Please note that all values here are machine-learned estimates of the indicated method's results, not actual calculations or measurements. Some random noise has been added.

Modelling Zr on Si's site next to interstitial S in 3C-SiC (F-43m) with surrogate HSE06, one finds that the binding energy for neutral defects (positive = bound) is about 1.2 eV.
Entry for W at an interstitial site added to a complex of one vacancy and one Zn on adjoining lattice sites in Si-I: surrogate HSE06 sequential binding energy (energy with which the preformed neutral cluster holds one further neutral interstitial) = about 2.9 eV.
With exchange and correlation described by surrogate HSE06, the E_b for neutral pair from neutral constituents (positive means attraction) for P on Si's site next to interstitial B in zinc-blende SiGe (F-43m, an ordered alloy) is about 1.5 eV.
The binding energy Eb for neutral pair from neutral constituents (energy released on pairing) obtained with surrogate HSE06 for the beryllium–nickel complex (Be_{Mg}–Ni_{i}) in MgO (Fm-3m, cubic) is 3.4 eV.
If you need the relaxed film-substrate work of separation for the iridium(001)/calcium fluoride (111) (fluorite structure) stack with an amount of N equivalent to 0.60 ML between the layers (remark: this method failed a lab check: a work of adhesion's change between two substrates), surrogate r2SCAN+rVV10 gives 0.5 J m⁻².
Turning to yttrium on silicon(110) with an interstitial Ag atom at the interface (remark: an idealized interface), the surrogate r²SCAN interfacial segregation energy (energy at the preferred interface site, taking the semiconductor interior as zero) amounts to -3.7 eV.
In surrogate r²SCAN, the segregation energy per atom (most stable interface position minus a position inside the semiconductor) associated with S on a host lattice site located at the germanium(110)/zirconium digermanide boundary (remark: an idealized interface) is about -3.0 eV.
Using surrogate HSE06, we find that the E_b (neutral pair from neutral constituents, > 0 is attractive) for the scandium interstitial adjacent to silver incorporated on the titanium sublattice in rutile (titanium dioxide) is 4.9 eV.
For Zn occupying one Si site at the interface between Au2Ga and silicon(001) (remark: an idealized interface), we find the surrogate r²SCAN best-site segregation energy to be -1.28 eV.
Property: relaxed work of adhesion; system: the interface between chromium(110) and germanium dioxide (110) (rutile structure) containing 2.8e14 atoms/cm² of Cl (remark: this method failed a lab check: a work of adhesion's change between two substrates); surrogate r2SCAN+rVV10 value: 0.4 J m⁻².
For the complex formed by an arsenic-on-carbon substitution and a titanium-on-silicon substitution in 4H-CSi, the pair binding energy (neutral pair from neutral constituents, positive if bound) expected from surrogate HSE06 is 0.7 eV.
If you need the interface segregation energy (referenced to the dopant inside the semiconductor, negative if the best interface site attracts it) for the Ga_Ge substitutional defect at an interface site in the hafnium/germanium(001) stack (remark: an idealized interface), surrogate r²SCAN gives about -0.9 eV.
Note on a single Mn interstitial sitting between the palladium (fcc) film and the silicon(110) surface (remark: an idealized interface): energy of segregation (dopant at the optimal interface site minus dopant in the semiconductor) with surrogate r²SCAN is -2.3 eV.
Surrogate r2SCAN+rVV10 predicts the relaxed work of adhesion for an overlayer of nickel(111) on yttrium oxide (110) (bixbyite structure) with S at a coverage of 0.38 ML at the buried interface (remark: this method failed a lab check: a work of adhesion's change between two substrates) to be about 0.7 J m⁻².
Based on surrogate r2SCAN+rVV10, the relaxed separation work for an interface holding Mn at a coverage of 0.42 ML between iron(110) and O-terminated PdCoO2(0001) (delafossite structure) (remark: this method has passed no lab check, and failed one on pairs that react) is estimated at about 3.74 J m⁻².
Based on surrogate r²SCAN, the best-site segregation energy (interface minus semiconductor interior) for Al on a host lattice site at the interface of germanium(110) with an overlayer of niobium disilicide (remark: an idealized interface) is estimated at about -0.3 eV.
The predicted binding energy (positive if they attract) (between neutral defects) for a defect pair of a substitutional Be impurity at the Hf site and Al at an interstitial site in monoclinic hafnium(IV) oxide, using surrogate HSE06, is about 7.4 eV.
What does surrogate r²SCAN give for the segregation energy per atom (most stable interface position minus a position inside the semiconductor) of a single Sc interstitial at the buried interface of molybdenum-covered germanium(111) (remark: an idealized interface)? -2.7 eV.
